Approximate values: calculated results with some random noise added.

Estimated binding energy (positive if they attract) (C_O(+2) + C_O(+4) → C_O–C_O(+6)) for the carbon–carbon complex (C_O–C_O) in monoclinic Ga2O3 (remark: C_O–C_O(+6) may not be converged; the host may rearrange around C_O–C_O(+6); the host may rearrange around C_O(+2)) (approximate PBE0): about -1.1 eV.
Using approximate r2SCAN meta-GGA, we find that the binding energy (positive if they attract) (Ca_Zr(0) + Si_Zr(0) → Ca_Zr–Si_Zr(0)) for the silicon–calcium complex (Si_Zr–Ca_Zr) in monoclinic ZrO2 (remark: the host may rearrange around Ca_Zr–Si_Zr(0); the host may rearrange around Ca_Zr(0)) is about 1.3 eV.
The approximate HSE06 hybrid DFT functional places the binding energy (positive if they attract) (Si_Al(+1) + v_O(0) → Si_Al–v_O(+1)) for Si on Al's site next to a vacancy of O in θ-Al2O3 (C2/m) at 0.5 eV.
The entry for the vacancy–chlorine complex (V_Zn–Cl_Te) in sphalerite ZnTe records the approximate r2SCAN meta-GGA binding energy (positive if they attract) (Cl_Te(+1) + v_Zn(-2) → Cl_Te–v_Zn(-1)) as about 1.4 eV.
Property: binding energy (positive if they attract) (Fermi level at mid-gap); system: the arsenic–arsenic complex (As_Si–As_Si) in zinc blende Si0.5Ge0.5 (ordered alloy) (remark: As_Si–As_Si(+2) can rearrange into a lower defect; As_Si–As_Si can rearrange into a lower defect); approximate HSE06 hybrid DFT value: -0.63 eV.
Approximate HSE06 hybrid DFT binding energy (positive if they attract) (Cl_C(+3) + O_i(0) → Cl_C–O_i(+3)) for the oxygen–chlorine complex (O_i–Cl_C) in 4H-SiC: 0.02 eV.
As for the titanium–phosphorus complex (Ti_Si–P_Si) in β-Si3N4 (remark: some electrons of P_Si–Ti_Si(-3) may be the host's own), the binding energy (positive if they attract) (P_Si(-2) + Ti_Si(-1) → P_Si–Ti_Si(-3)) with approximate r2SCAN meta-GGA comes out at about 0.38 eV.
The table lists the approximate r2SCAN meta-GGA binding energy (positive if they attract) (As_Ga(+1) + C_As(-1) → As_Ga–C_As(0)) for As on Ga's site next to C on As's site in zinc-blende GaAs (F-43m) as about 0.36 eV.
